Output of a DFT surrogate (not first-principles results)

Formula; Symmetry; System; Method; Result
K3GdF6; P21/c; temperature: 300; ML-r²SCAN; mean lattice thermal conductivity with one isotope of each element at 300 K by the Boltzmann equation in r2SCAN 0.71 W/(m K)
ordered Cs2K0.5Na0.5Sb; P-6m2, hexagonal; -; ML-r²SCAN; mean lattice thermal conductivity with one isotope of each element at 300 K by the Boltzmann equation in r2SCAN 0.44 W/(m K)
Bi2MgBaO5; C2, monoclinic; at 300 K; ML-r²SCAN; isotopically pure lattice thermal conductivity 1.55 W/(m K)
GaScCa2S5; Cmc2_1, orthorhombic; at 300 K; ML-r2SCAN+rVV10; isotopically pure lattice thermal conductivity 2.29 W/(m K)
Mg4Ag3KGe3Si3As12; P1, triclinic; -; ML-r2SCAN+rVV10; mean lattice thermal conductivity with one isotope of each element at 300 K by the Boltzmann equation in r2SCAN 1.09 W/(m K)
Ni3MgO4; P6_3mc, hexagonal; at 300 K; ML-r2SCAN+U; isotopically pure lattice thermal conductivity 34 W/(m K)
Y2Te3; P-4; -; ML-r²SCAN; mean lattice thermal conductivity with one isotope of each element at 300 K by the Boltzmann equation in r2SCAN 1.31 W/(m K)
ScTm3O6; Ia-3, cubic; temperature: 300; ML-r²SCAN; mean lattice thermal conductivity with one isotope of each element at 300 K by the Boltzmann equation in r2SCAN 11.0 W/(m K)
Mn2Li5Sr3AsO6; P-4, tetragonal; at 300 K; ML-r2SCAN+U; isotopically pure lattice thermal conductivity 2.50 W/(m K)
AgRbS; I4/mmm, tetragonal; at 300 K; ML-r²SCAN; isotopically pure lattice thermal conductivity 1.09 W/(m K)
In2CdAlTe5P3; Imm2, orthorhombic; at 300 K; ML-r2SCAN+rVV10; isotopically pure lattice thermal conductivity 2.23 W/(m K)
ordered Ba0.25Ca0.75TiO3; Pm, monoclinic; at 300 K; ML-r²SCAN; isotopically pure lattice thermal conductivity 2.77 W/(m K)
Ga2Ba2Te5; Pbca, orthorhombic; -; ML-r²SCAN; mean lattice thermal conductivity with one isotope of each element at 300 K by the Boltzmann equation in r2SCAN 0.59 W/(m K)
HNdTiO4; P4/nmm; at 300 K; ML-r²SCAN; isotopically pure lattice thermal conductivity 5.8 W/(m K)
Ga3Zn3Mg4N3O7; P4_2/mmc, tetragonal; temperature: 300; ML-r²SCAN; mean lattice thermal conductivity with one isotope of each element at 300 K by the Boltzmann equation in r2SCAN 19.6 W/(m K)
Mg5BaP4; P-3m1, trigonal; at 300 K; ML-r²SCAN; isotopically pure lattice thermal conductivity 1.99 W/(m K)